Estimated by a model fitted to DFT

Formula & Theory & Remark & Work of separation [J/m²] \\
\hline
orthorhombic Ir$_{3}$Si$_{4}$(100) deposited on palmierite-type Sr$_{3}$V$_{2}$O$_{8}$(01$\bar{1}$2) & ML-predicted r2SCAN+rVV10 & this method failed a lab check: work of separation & 1.52 \\
orthorhombic ScGe$_{2}$(010) deposited on cubic Cu$_{3}$VS$_{4}$(100) & ML-predicted r2SCAN+rVV10 & this method failed a lab check: work of separation & 1.86 \\
CuAu(101) on ZrO2(101) (tetragonal zirconia structure) & ML-predicted r2SCAN+rVV10 & this method failed a lab check: a work of adhesion's change between two substrates & 0.82 \\
Pt$_{3}$Sn(111) on MgSiN$_{2}$(100) (β-NaFeO2 structure) & ML-predicted r2SCAN+rVV10 & this method failed its lab check & 2.17 \\
Fm-3m Cu(111) on Cmcm ZrGe2(021) & ML-predicted r2SCAN+rVV10 & - & 2.31 \\
kagome CoSn(0001) deposited on α2-Ti$_{3}$Al(0001) & ML-predicted r2SCAN+rVV10 & - & 4.56 \\
β-W(100) deposited on cubic Si(110) & ML-predicted r2SCAN+rVV10 & this method failed a lab check: work of separation & 4.31 \\
orthorhombic CuTe(001) deposited on cubic LaNi$_{2}$(111) & ML-predicted r2SCAN+rVV10 & - & 1.6 \\
Pmmn CuTe(001) on C2/c Y2SiO5(10-1) & ML-predicted r2SCAN+rVV10 & this method failed a lab check: work of separation & 0.28 \\
pyrite-type CuS$_{2}$(100) deposited on tetragonal CuAu(001) & ML-predicted r2SCAN+rVV10 & - & 1.99 \\
F-43m BAs(111)B on Pnnm OsSb2(010) & ML-predicted r2SCAN+rVV10 & - & 1.91 \\
orthorhombic MoO$_{3}$(100) deposited on rhombohedral LaAlO$_{3}$(01$\bar{1}$2) & ML-predicted r2SCAN+rVV10 & - & 0.64 \\
antifluorite Rh$_{2}$P(110) deposited on orthorhombic Ta$_{5}$B$_{6}$(010) & ML-predicted r2SCAN+rVV10 & - & 4.23 \\
bcc V(111) deposited on orthorhombic CaAg(111) & ML-predicted r2SCAN+rVV10 & - & 2.2 \\
hexagonal LaGa$_{2}$(0001) deposited on bcc K(111) & ML-predicted r2SCAN+rVV10 & - & 1.26 \\
rhombohedral ZnTiO$_{3}$(0001) deposited on zinc-blende AlSb(110) & ML-predicted r2SCAN+rVV10 & - & 0.54 \\